Neural-network predictions for possibly hypothetical materials (not calculations):

We ran ML-r2SCAN+rVV10 on NbAlBi5Te5Pt3 (#156) and found that its bulk modulus B_0 is 51.2 GPa.